# Estimates from a network trained on simulations for possibly hypothetical materials

In0.25Ga0.75As0.75Sb0.25/Cd0.5Mg0.5S on GaSb(001)
functional: ML-HSE06+SOC
remark: this method failed a lab check
valence band discontinuity ΔEv (positive if higher in In0.25Ga0.75As0.75Sb0.25): 1.91 eV

Si0.25Ge0.75/Si0.28125Ge0.71875 on Si0.875Ge0.125(001)
functional: ML-HSE06+SOC
remark: this method failed a lab check
valence band discontinuity ΔEv (positive if higher in Si0.25Ge0.75): 0.03 eV

interface of CdxMg1−xSe (x = 0.75) with CdS1−xSex (x = 0.5625), pseudomorphic on GaSb(001)
functional: ML-HSE06+SOC
remark: this method failed a lab check
valence band discontinuity ΔEv (positive if higher in Cd0.75Mg0.25Se): -0.02 eV

interface of GaAs1−xPx (x = 0.625) with Si1−xGex (x = 0.5), pseudomorphic on GaAs(001)
functional: ML-HSE06+SOC
remark: this method failed a lab check
valence band discontinuity ΔEv (positive if higher in GaAs0.375P0.625): -0.35 eV

interface of In0.6875Al0.3125As0.5625Sb0.4375 with AlSb, pseudomorphic on In0.25Al0.75Sb(001)
functional: ML-HSE06+SOC
remark: this method failed a lab check
valence band discontinuity ΔEv (positive if higher in In0.6875Al0.3125As0.5625Sb0.4375): 0.05 eV

interface of InxAl1−xAs (x = 0.5625) with Al0.3125Ga0.6875As0.5Sb0.5, pseudomorphic on InP(001)
functional: ML-HSE06+SOC
remark: this method failed a lab check
valence band discontinuity ΔEv (positive if higher in In0.5625Al0.4375As): -0.50 eV

interface of In0.4375Ga0.5625As0.1875P0.8125 with InxGa1−xP (x = 0.625), pseudomorphic on GaAs(001)
functional: ML-HSE06+SOC
remark: this method failed a lab check
valence band discontinuity ΔEv (positive if higher in In0.4375Ga0.5625As0.1875P0.8125): 0.07 eV

interface of AlxGa1−xP (x = 0.375) with Zn0.6875Mg0.3125S0.875Se0.125, pseudomorphic on AlP(001)
functional: ML-HSE06+SOC
remark: this method failed a lab check
valence band discontinuity ΔEv (positive if higher in Al0.375Ga0.625P): 1.04 eV

interface of In0.25Ga0.75As0.125Sb0.875 with In0.25Al0.75As0.6875Sb0.3125, pseudomorphic on GaSb(001)
functional: ML-HSE06+SOC
remark: this method failed a lab check
valence band discontinuity ΔEv (positive if higher in In0.25Ga0.75As0.125Sb0.875): 0.54 eV

interface of InP with AlAs1−xSbx (x = 0.75), pseudomorphic on GaSb(001)
functional: ML-HSE06+SOC
remark: this method failed a lab check
valence band discontinuity ΔEv (positive if higher in InP): -0.35 eV

interface of In0.5625Al0.3125Ga0.125P with Al0.9375Ga0.0625As0.5P0.5, pseudomorphic on GaAs(001)
functional: ML-HSE06+SOC
remark: this method failed a lab check
valence band discontinuity ΔEv (positive if higher in In0.5625Al0.3125Ga0.125P): 0.06 eV

interface of InxAl1−xAs (x = 0.5625) with In0.625Al0.3125Ga0.0625As, pseudomorphic on InAs(110)
functional: ML-HSE06+SOC
remark: this method failed a lab check
valence band discontinuity ΔEv (positive if higher in In0.5625Al0.4375As): -0.05 eV

interface of ZnTe with AlxGa1−xSb (x = 0.5625), pseudomorphic on InP0.5625Sb0.4375(001)
functional: ML-HSE06+SOC
remark: this method failed a lab check
valence band discontinuity ΔEv (positive if higher in ZnTe): -0.49 eV

interface of InxGa1−xP (x = 0.75) with InxAl1−xAs (x = 0.0625), pseudomorphic on InP(001)
functional: ML-HSE06+SOC
remark: this method failed a lab check
valence band discontinuity ΔEv (positive if higher in In0.75Ga0.25P): -0.01 eV

interface of AlAs1−xPx (x = 0.6875) with In0.625Al0.375As0.8125Sb0.1875, pseudomorphic on GaSb(001)
functional: ML-HSE06+SOC
remark: this method failed a lab check
valence band discontinuity ΔEv (positive if higher in AlAs0.3125P0.6875): -0.33 eV

interface of ZnxCd1−xSe (x = 0.0625) with In0.5625Ga0.4375As0.3125P0.6875, pseudomorphic on GaSb(001)
functional: ML-HSE06+SOC
remark: this method failed a lab check
valence band discontinuity ΔEv (positive if higher in Zn0.0625Cd0.9375Se): -0.74 eV

interface of HgxMg1−xS (x = 0.3125) with In0.5Al0.5As0.5625Sb0.4375, pseudomorphic on GaAs(001)
functional: ML-HSE06+SOC
remark: this method failed a lab check
valence band discontinuity ΔEv (positive if higher in Hg0.3125Mg0.6875S): -2.09 eV

interface of Ge1−xSnx (x = 0.0625) with Al0.9375Ga0.0625P0.25Sb0.75, pseudomorphic on GaAs(001)
functional: ML-HSE06+SOC
remark: this method failed a lab check
valence band discontinuity ΔEv (positive if higher in Ge0.9375Sn0.0625): 0.34 eV

Si0.1875Ge0.8125/Si0.15625Ge0.84375 on AlAs(001)
functional: ML-HSE06+SOC
remark: this method failed a lab check
valence band discontinuity ΔEv (positive if higher in Si0.1875Ge0.8125): -0.03 eV

interface of InxGa1−xAs (x = 0.0625) with InxGa1−xAs (x = 0.1875), pseudomorphic on In0.125Ga0.875As(001)
functional: ML-HSE06+SOC
remark: this method failed a lab check
valence band discontinuity ΔEv (positive if higher in In0.0625Ga0.9375As): -0.01 eV

interface of Si1−xGex (x = 0.96875) with Si1−xGex (x = 0.3125), pseudomorphic on GaAs(001)
functional: ML-HSE06+SOC
remark: this method failed a lab check
valence band discontinuity ΔEv (positive if higher in Si0.03125Ge0.96875): 0.42 eV

interface of In0.875Al0.125As0.375P0.625 with MgSe1−xTex (x = 0.0625), pseudomorphic on InP(001)
functional: ML-HSE06+SOC
remark: this method failed a lab check
valence band discontinuity ΔEv (positive if higher in In0.875Al0.125As0.375P0.625): 1.18 eV

interface of InxGa1−xAs (x = 0.875) with GaAs1−xPx (x = 0.625), pseudomorphic on GaAs(001)
functional: ML-HSE06+SOC
remark: this method failed a lab check
valence band discontinuity ΔEv (positive if higher in In0.875Ga0.125As): 0.47 eV

interface of Si1−xGex (x = 0.1875) with Si1−xGex (x = 0.4375), pseudomorphic on Si0.25Ge0.75(110)
functional: ML-HSE06+SOC
remark: this method failed a lab check
valence band discontinuity ΔEv (positive if higher in Si0.8125Ge0.1875): -0.13 eV